Estimates for ideal, clean interfaces

Q: What does surrogate r2SCAN+rVV10 give for a SnNb2O6(100) [C2/c]/La4Ti3O12(01-12) [R-3] stack?
A: The work of separation is 0.81 J/m².

Task: estimate the surrogate r2SCAN+rVV10 result for In2O3(01−12) (corundum structure) covered by Al(111) (remark: this method failed a lab check: a work of adhesion's change between two substrates).
Answer: work of separation 2.09 J/m²

Q: What does surrogate r2SCAN+rVV10 give for a MgTe2O5(001) [Pbcn]/GeS(001) [Pnma] stack?
A: The work of separation is 0.28 J/m².

Q: What does surrogate r2SCAN+rVV10 give for P3121 AlAsO4(01-12) on Fm-3m KI(110)?
A: The work of separation is 0.39 J/m².

Task: estimate the surrogate r2SCAN+rVV10 result for a ZrNi3(10-10) [P6_3/mmc]/Ga2Te5(100) [I4/m] stack (remark: this method failed a lab check: work of separation).
Answer: work of separation 2.27 J/m²

Task: estimate the surrogate r2SCAN+rVV10 result for Pm-3m Cu3Au(100) on R-3m Y2C(10-14).
Answer: work of separation 2.64 J/m²

Q: What does surrogate r2SCAN+rVV10 give for a CaSO4(010) [Cmcm]/ZrO2(100) [Pca2_1] stack?
A: The work of separation is 0.76 J/m².

Task: estimate the surrogate r2SCAN+rVV10 result for a MnPd(110) [P4/mmm]/AgGaS2(110) [I-42d] stack (remark: this method failed a lab check: work of separation).
Answer: work of separation 1.5 J/m²

Q: What does surrogate r2SCAN+rVV10 give for a Hf(10-11) [P6_3/mmc]/TiAl(001) [P4/mmm] stack?
A: The work of separation is 4.08 J/m².

Q: What does surrogate r2SCAN+rVV10 give for a TiSi2(010) [Cmcm]/Co2Si(100) [Pnma] stack?
A: The work of separation is 5.65 J/m².

Task: estimate the surrogate r2SCAN+rVV10 result for a CoAl(110) [Pm-3m]/CaSnO3(10-14) [R-3] stack (remark: this method failed a lab check: work of separation).
Answer: work of separation 1.93 J/m²

Task: estimate the surrogate r2SCAN+rVV10 result for I4/mcm Pt3Ge(112) on Fm-3m CaF2(110) (remark: this method failed a lab check: work of separation).
Answer: work of separation 0.8 J/m²

Task: estimate the surrogate r2SCAN+rVV10 result for Cmcm TaB(001) on Cmc21 MoP2(021).
Answer: work of separation 3.12 J/m²

Task: estimate the surrogate r2SCAN+rVV10 result for a NdSe(100) [Fm-3m]/Y3Ge5(001) [Fdd2] stack.
Answer: work of separation 1.42 J/m²

Task: estimate the surrogate r2SCAN+rVV10 result for a TaO2(100) [P4_2/mnm]/Au(110) [Fm-3m] stack.
Answer: work of separation 0.84 J/m²

Task: estimate the surrogate r2SCAN+rVV10 result for a ZrAl3(001) [I4/mmm]/NbPd3(001) [I4/mmm] stack.
Answer: work of separation 5.17 J/m²